Machine-learning estimates for real and hypothetical materials (not calculations).

| formula | symmetry | method | direction-averaged linear expansion coefficient α_L(300 K) computed with the r2SCAN functional [10⁻⁶/K] |
|---|---|---|---|
| B1 Dy1 O3 | Pnma | ML-r2SCAN, quasi-harmonic to first order | 9 |